Predictions of a model fitted to DFT for real and hypothetical materials (not first-principles results)

[an ML model of a dielectric-dependent hybrid+SOC] BaTiO₃/Sr₀.₅Ba₀.₅ZrO₃ heterojunction, coherently strained to (001)-oriented LaInO₃ (remark: this method failed a lab check): electron barrier from the first layer into the second layer = 1.73 eV
[an ML model of a dielectric-dependent hybrid+SOC] β-Ga₁.₂₅Al₀.₇₅O₃/β-In₀.₂₅Al₀.₇₅GaO₃ heterojunction, coherently strained to (−201)-oriented β-Al₀.₅Ga₁.₅O₃ (remark: this method failed a lab check): electron barrier from the first layer into the second layer = -0.09 eV
[an ML model of a dielectric-dependent hybrid+SOC] BaGe₀.₅Ti₀.₅O₃/LaScO₃ heterojunction, coherently strained to (001)-oriented LSAT (remark: this method failed a lab check): electron barrier from the first layer into the second layer = 1.76 eV
[an ML model of a dielectric-dependent hybrid+SOC] β-Al₁.₂₅In₀.₅Ga₀.₂₅O₃/β-Al₀.₅In₀.₂₅Ga₁.₂₅O₃ heterojunction, coherently strained to (010)-oriented β-Al₀.₂₅Ga₁.₇₅O₃ (remark: this method failed a lab check): electron barrier from the first layer into the second layer = -0.15 eV
[an ML model of a dielectric-dependent hybrid+SOC] SrHf₀.₇₅Zr₀.₂₅O₃/SrHfO₃ heterojunction, coherently strained to (001)-oriented BaSnO₃ (remark: this method failed a lab check): electron barrier from the first layer into the second layer = 0.19 eV
[an ML model of a dielectric-dependent hybrid+SOC] Pb₀.₅Ba₀.₅TiO₃/SrSnO₃ heterojunction, coherently strained to (001)-oriented BaSnO₃ (remark: this method failed a lab check): electron barrier from the first layer into the second layer = 0.11 eV
[an ML model of a dielectric-dependent hybrid+SOC] Pb₀.₅Ca₀.₅SnO₃/KSb₀.₇₅Nb₀.₂₅O₃ heterojunction, coherently strained to (001)-oriented BiAl₀.₇₅Lu₀.₂₅O₃ (remark: this method failed a lab check): electron barrier from the first layer into the second layer = -1.28 eV
[an ML model of a dielectric-dependent hybrid+SOC] PbTi₀.₅Sn₀.₅O₃/Pb₀.₅Ba₀.₅ZrO₃ heterojunction, coherently strained to (001)-oriented SrTiO₃ (remark: this method failed a lab check): electron barrier from the first layer into the second layer = 0.70 eV
[an ML model of a dielectric-dependent hybrid+SOC] SrTiO3/K0.5Ag0.5Ta0.25Nb0.75O3 on KTa0.5Sb0.5O3(001) (remark: this method failed a lab check): electron barrier from the first layer into the second layer = -0.53 eV
[an ML model of a dielectric-dependent hybrid+SOC] β-Al0.5In0.25Ga1.25O3/β-Al0.75In0.25GaO3 on β-Ga2O3(010) (remark: this method failed a lab check): electron barrier from the first layer into the second layer = 0.29 eV
[an ML model of a dielectric-dependent hybrid+SOC] La₀.₅Y₀.₅Al₀.₅In₀.₅O₃/LaAlO₃ heterojunction, coherently strained to (001)-oriented LaScO₃ (remark: this method failed a lab check): electron barrier from the first layer into the second layer = -0.65 eV
[an ML model of a dielectric-dependent hybrid+SOC] SrTi₀.₇₅Hf₀.₂₅O₃/La₀.₅Bi₀.₅In₀.₅Y₀.₅O₃ heterojunction, coherently strained to (001)-oriented Ba₀.₅Pb₀.₅Zr₀.₂₅Sn₀.₇₅O₃ (remark: this method failed a lab check): electron barrier from the first layer into the second layer = 1.15 eV